formula & space group & theory & absorptive part ε_2 of the interband dielectric function averaged from 800 to 2500 nm \\
\hline
Ga3Sc5Sn2 & Cmcm & ML-r2SCAN meta-GGA & 31.5 \\
AlAu5Mg6 & Immm & ML-r2SCAN meta-GGA & 49.4 \\
InPPt6Y2 & R3 & ML-r2SCAN meta-GGA & 35.9 \\
Mo2PdTi2 & I4/mmm & ML-r2SCAN meta-GGA & 49.9 \\
Nd4Sb8Zn3 & P-42m & ML-r²SCAN+rVV10 & 14.8 \\
La2Ag2In3 & C2/m & ML-r2SCAN meta-GGA & 40.8 \\
Dy2Mg2Zn3Ni2 & C2/m & ML-r2SCAN meta-GGA & 45.0 \\
Ba5Ru & I4/mcm & ML-r2SCAN meta-GGA & 24.5 \\
CoSn2Zr2 & C2/m & ML-r2SCAN meta-GGA & 31.5 \\
Ca2NiMn3 & Pmm2 & ML-r2SCAN meta-GGA & 29.3 \\
AlCo4P & Pmc21 & ML-r2SCAN meta-GGA & 41.9 \\
Zn2Pt6P & R-3m & ML-r2SCAN meta-GGA & 38.4 \\
IrScZn11 & C2/m & ML-r2SCAN meta-GGA & 53.4 \\
FeNi3Os4 & P4/mmm & ML-r2SCAN meta-GGA & 85.8 \\
Hf4IrRu3 & Fmmm & ML-r2SCAN meta-GGA & 27.5 \\
AsBi3NiSnZr6 & P-62m & ML-r2SCAN meta-GGA & 32.9 \\